Values estimated by a neural network

[ML-r2SCAN+U] PbTiO4 (C2/c): hydrostatic pressure coefficient of the energy gap = 28 meV/GPa
[ML-DFT-r2SCAN] LiMgAgZnAs2 (P-4m2): splitting of the top two valence bands = 0.001 eV
[ML-r2SCAN+U+rVV10] KPbCrBr6 (P312): m_h* (ab plane) = 6.9 m₀
[ML-rev-vdW-DF2] InBi4As2S11 (C2/m): V/N = 24.1 Å^3/atom
[ML-DFT-r2SCAN] Rh5Sn6 (Immm): ρλ along the most favorable axis = 13.0 ×10⁻¹⁶ Ω m²
[ML-DFT-r2SCAN] ThRh4Zn3 (R-3m): ε_2 at 633 nm = 21.2
[ML-DFT-r2SCAN] Cs4KLiGa2H12 (R-3m): m_h* (ab plane) = 2.37 m₀
[ML-r2SCAN+SOC] K3CoP4 (Pnma): spin-splitting parameter α of the conduction band = 0.0000 eV Å
[ML-r2SCAN+rVV10] a-P16.4Ge9.5In5.7O68.5 (remark: a learned potential made the glass): average cation coordination number = 4.40
[ML-r2SCAN+rVV10] In4SnSb2Se (I-42m): first-moment Debye temperature = 221 K
[ML-DFT-r2SCAN] Y2Nb11Co4N3 (Cm): elastic constant C13 = 117 GPa
[ML-DFT-r2SCAN] Zr3FeCuAuAl3 (P-6): figure of merit ρ_0λ = 35.9 ×10⁻¹⁶ Ω m²
[ML-DFT-HSE06] Na2Zn(SO4)2 (C2/c): below-gap reflectance = 0.0467
[ML-DFT-r2SCAN] TaCu2Mo3Pd3W (P2/m): hyperbolic spectral bandwidth Δ(ħω) = 0.000 eV
[ML-r2SCAN+U] C4H20Cl4CoN2O4 (P-1): total magnetic moment per atom = 0.073 μ_B/atom
[ML-DFT-r2SCAN] Ta6Fe3P10Ir3Pt (Pccm): E_coh (SOC) = 5.86 eV atom⁻¹